Learned estimates of DFT results for materials that may not exist (not calculations)

| Formula | Functional | Remark | Barrier height ΦBn [eV] |
|---|---|---|---|
| 1L-phosphorene on a RuAl (110) electrode | ML-r2SCAN+rVV10 with HSE06 band edges | this method failed a lab check | 0.43 |
| monolayer ZrSe2 on VTe2 | ML-r2SCAN+rVV10 with HSE06 band edges | this method failed a lab check | 0.24 |
| monolayer phosphorene on NiTe2 | ML-r2SCAN+rVV10 with HSE06 band edges | this method failed a lab check | 0.72 |
| 1L-ZrS3 on a Cd (10-10) electrode | ML-r2SCAN+rVV10 with HSE06 band edges | this method failed a lab check | 0.05 |
| monolayer SnSe2 on Td-WTe2 | ML-r2SCAN+rVV10 with HSE06 band edges | this method failed a lab check | 0.21 |
| 1L-BiOBr on an In (101) electrode | ML-r2SCAN+rVV10 with HSE06 band edges | this method failed a lab check | -0.40 |
| 1L-α-In2Se3 (octahedral In down) on a PtTe electrode | ML-r2SCAN+rVV10 with HSE06 band edges | this method failed a lab check | -0.22 |
| 1L-h-BN on an Y (10-10) electrode | ML-r2SCAN+rVV10 with HSE06 band edges | this method failed a lab check | 1.41 |
| monolayer PtS2 on Al(100) | ML-r2SCAN+rVV10 with HSE06 band edges | this method failed a lab check | 1.09 |
| 1L-SnSe on a VS2 electrode | ML-r2SCAN+rVV10 with HSE06 band edges | this method failed a lab check | 1.51 |
| 1L-ZrSe3 on a NiTe2 electrode | ML-r2SCAN+rVV10 with HSE06 band edges | this method failed a lab check | 0.41 |
| 1L-α-In2Se3 (octahedral In down) on a Mo (111) electrode | ML-r2SCAN+rVV10 with HSE06 band edges | this method failed a lab check | -0.11 |
| monolayer α-In2Se3 (tetrahedral In down) on Y(0001) | ML-r2SCAN+rVV10 with HSE06 band edges | this method failed a lab check | 0.39 |
| monolayer MoSSe (S side down) on Ca2N | ML-r2SCAN+rVV10 with HSE06 band edges | this method failed a lab check | 0.42 |
| monolayer SnSe on Al(111) | ML-r2SCAN+rVV10 with HSE06 band edges | this method failed a lab check | 0.62 |
| 1L-InSe on a graphite electrode | ML-r2SCAN+rVV10 with HSE06 band edges | this method failed a lab check | 0.45 |
| 1L-MoSSe (S side down) on a HfN (100) electrode | ML-r2SCAN+rVV10 with HSE06 band edges | this method failed a lab check | 0.36 |
| 1L-WSi2N4 on a TaN (110) electrode | ML-r2SCAN+rVV10 with HSE06 band edges | this method failed a lab check | 0.46 |
| monolayer Bi2Te3 on Ta(110) | ML-r2SCAN+rVV10 with HSE06 band edges | this method failed a lab check | -0.55 |
| 1L-α-In2Se3 (octahedral In down) on an Au (110) electrode | ML-r2SCAN+rVV10 with HSE06 band edges | this method failed a lab check | -0.49 |
| 1L-SnO on a Cu (111) electrode | ML-r2SCAN+rVV10 with HSE06 band edges | this method failed a lab check | 1.47 |
| 1L-SnS on a Ru (0001) electrode | ML-r2SCAN+rVV10 with HSE06 band edges | this method failed a lab check | 0.82 |
| 1L-arsenene on an Os (0001) electrode | ML-r2SCAN+rVV10 with HSE06 band edges | this method failed a lab check | 0.86 |
| 1L-ZrNCl on an Os (0001) electrode | ML-r2SCAN+rVV10 with HSE06 band edges | this method failed a lab check | 0.36 |